Surrogate-model predictions

- monoclinic HfO2 [P21/c], B on Hf's site next to interstitial F: surrogate DFT-HSE06 (remark: shallow levels aren't counted) charge-state transition level (-3/-4) referenced to the VBM 5.61 eV
- 4H-silicon carbide, Te–Co complex (Te(C)–Coᵢ): ML-DFT-HSE06 complex binding energy for Te(C)× + Coᵢ× ⇌ (Te(C)-Coᵢ)× (energy released on pairing) 0.62 eV
- diamond cubic Si [Fd-3m], Ag on Si's site next to Cl on Si's site: ML-predicted DFT-HSE06 complex binding energy for neutral defects (energy released on pairing) 3.05 eV
- wurtzite gallium nitride [P6₃mc], vacancy–N complex (V(Ga)–Nᵢ): surrogate DFT-HSE06 complex binding energy for neutral defects (energy released on pairing) 4.8 eV
- θ-aluminum oxide, Brᵢ migration, q=+3: surrogate DFT-HSE06 migration barrier 1.05 eV
- monoclinic zirconium dioxide, Mg–Na complex (Mg(Zr)–Na(Zr)): ML-estimated DFT-HSE06 complex binding energy for Mg(Zr)• + Na(Zr)′ ⇌ (Mg(Zr)-Na(Zr))× (energy released on pairing) 1.22 eV
- beta-gallium(III) oxide, F–Nb complex (F(O)–Nb(Ga)): ML-predicted DFT-HSE06 (remark: shallow levels aren't counted) charge-state transition level (+3/+2) referenced to the VBM 2.36 eV